{"formula": "Pnma LaCrO3(100) on I-42d ZnSnSb2(110)", "xc": "ML-r2SCAN+rVV10 with HSE06 band edges", "valence-band offset (LaCrO3 minus ZnSnSb2) [eV]": -2.51}
{"formula": "film of Bi2TeO5 (100) [Aem2] on NaCl (100) [Fm-3m]", "xc": "ML-r2SCAN+rVV10 with HSE06 band edges", "valence-band offset (Bi2TeO5 minus NaCl) [eV]": 1.22}
{"formula": "film of PbS (100) [Fm-3m] on CaTiO3 (001) [Pnma], coincidence cell 2", "xc": "ML-r2SCAN+rVV10 with HSE06 band edges", "valence-band offset (PbS minus CaTiO3) [eV]": 2.89}
{"formula": "film of MgTi2O5 (001) [Cmcm] on GaP (111)B [F-43m]", "xc": "ML-r2SCAN+rVV10 with HSE06 band edges", "valence-band offset (MgTi2O5 minus GaP) [eV]": -2.92}
{"formula": "film of InSe (0001) [P6_3/mmc] on Ge3N4 (10-10) [P31c]", "xc": "ML-r2SCAN+rVV10 with HSE06 band edges", "valence-band offset (InSe minus Ge3N4) [eV]": 0.08}
{"formula": "film of Er2O2Se (0001) [P-3m1] on SiO2 (110) [I-42d]", "xc": "ML-r2SCAN+rVV10 with HSE06 band edges", "remark": "4f levels left out", "valence-band offset (Er2O2Se minus SiO2) [eV]": 3.85}
{"formula": "R-3m Bi2Te3(0001) on F-43m InP(111)B", "xc": "ML-r2SCAN+rVV10 with HSE06 band edges", "valence-band offset (Bi2Te3 minus InP) [eV]": -0.64}
{"formula": "film of OsP2 (101) [Pnnm] on AgAlS2 (101) [I-42d]", "xc": "ML-r2SCAN+rVV10 with HSE06 band edges", "valence-band offset (OsP2 minus AgAlS2) [eV]": 1.04}
{"formula": "R-3m Bi2Te2Se(0001) on Fd-3m Ge(100), fit 2", "xc": "ML-r2SCAN+rVV10 with HSE06 band edges", "valence-band offset (Bi2Te2Se minus Ge) [eV]": -0.88}
{"formula": "film of LaRhO3 (110) [Pnma] on NbO2 (100) [I4_1/a]", "xc": "ML-r2SCAN+rVV10 with HSE06 band edges", "valence-band offset (LaRhO3 minus NbO2) [eV]": -0.54}
{"formula": "film of AlF3 (0001) [R-3c] on ZnPdF6 (0001) [R-3]", "xc": "ML-r2SCAN+rVV10 with HSE06 band edges", "valence-band offset (AlF3 minus ZnPdF6) [eV]": -0.76}
{"formula": "film of AlGaAs2 (001) [P-4m2] [zincblende (100)] on TeO3 (01-12) [R-3c]", "xc": "ML-r2SCAN+rVV10 with HSE06 band edges", "valence-band offset (AlGaAs2 minus TeO3) [eV]": 2.65}